Surrogate-model predictions

Calculations on mobile interstitial Pd with charge +1 in ZrO2 (space group P42/nmc) (tetragonal) with estimated r2SCAN yield an activation energy for migration of 1.81 eV.

With ML-r2SCAN, we obtain for W substituting Ga and migrating via a Ga vacancy, q = 0 in GaAs (zinc-blende) a migration enthalpy of 2.26 eV.

Calculations on vacancy-mediated Sc_Be (V_Be partner) in charge state -1 in BeO (space group P63mc) (wurtzite) with ML-HSE06 yield a long-range migration barrier of 2.26 eV.

With ML-predicted HSE06, we obtain for La on interstitial sites in the +3 charge state in CdTe (space group F-43m) (zinc-blende) a rate-limiting migration barrier of 1.19 eV.

With estimated r2SCAN, we obtain for Pd migration by the vacancy mechanism in TiSi2 (space group Fddd) (C54, on Si's site, paired with a vacancy of Si) an activation energy for migration of 1.29 eV.

Calculations on diffusing Al interstitials in charge state -1 in quartz-type GeO2 with ML-estimated r2SCAN yield a long-range migration barrier of 2 eV.

Calculations on the As_C–V_C complex in the -1 charge state in C (space group Fd-3m) (diamond-cubic) with surrogate r2SCAN yield a migration enthalpy of 8.24 eV.

Calculations on the B interstitial in charge state +1 in hafnon, HfSiO4 with ML-predicted r2SCAN yield a migration barrier of 1.23 eV.

With ML-estimated r2SCAN, we obtain for C-site Fe with an adjacent C vacancy carrying total charge +3 in 4H-SiC a rate-limiting migration barrier of 5.36 eV.

With ML-predicted r2SCAN, we obtain for Mg_N with a neighbouring V_N in TaN (WC-type) a kinetic barrier to long-range diffusion of 4.47 eV.

Calculations on diffusing Mo interstitials carrying total charge +4 in AlN (wurtzite) with ML-predicted r2SCAN yield a migration barrier of 2.16 eV.

Calculations on Zn(i)^0 in Si3N4 (β-phase) with ML-predicted HSE06 yield an activation energy for migration of 0.16 eV.

With surrogate r2SCAN, we obtain for substitutional Re on the Si sublattice diffusing with a Si vacancy in charge state -2 in silicon a migration barrier of 1.91 eV.

With ML-estimated r2SCAN, we obtain for the N interstitial with charge 0 in GaP (zinc-blende) a kinetic barrier to long-range diffusion of 1.25 eV.

Calculations on N_int carrying total charge -1 in SnO2 (space group P42/mnm) (rutile) with ML-estimated HSE06 yield an activation energy for migration of 1.66 eV.

With ML-estimated r2SCAN, we obtain for B in interstitial configuration in Nb (bcc) a rate-limiting migration barrier of 0.96 eV.

With ML-r2SCAN, we obtain for interstitial Si carrying total charge -2 in GaSb (space group F-43m) (zinc-blende) a migration barrier of 0.8 eV.

Calculations on interstitial Cr diffusion in Ge (space group Fd-3m) (diamond-cubic, charge 0) with surrogate r2SCAN yield a hopping barrier for long-range diffusion of 0.6 eV.

Calculations on the +1 state of Si on interstitial sites in ZnSe (zinc-blende) with ML-HSE06 yield a migration energy of 0.71 eV.

Calculations on Se on interstitial sites in charge state 0 in Al2O3 (space group R-3c) (corundum) with ML-predicted r2SCAN yield a migration enthalpy of 1.54 eV.

With estimated r2SCAN, we obtain for the 0 state of interstitial Pt atoms in Sc2O3 (space group Ia-3) (bixbyite) a diffusion barrier of 1.5 eV.

Calculations on Si interstitial in the +4 charge state in LaAlO3 (space group R-3c) (rhombohedral) with surrogate r2SCAN yield a hopping barrier for long-range diffusion of 2.24 eV.

With ML-predicted r2SCAN, we obtain for B(i)(+1) in orthorhombic Si2N2O a long-range migration barrier of 1.36 eV.

With ML-estimated r2SCAN, we obtain for vacancy-assisted Sr on Mg sites (with V_Mg) in charge state -2 in rock-salt MgO a long-range migration barrier of 2.37 eV.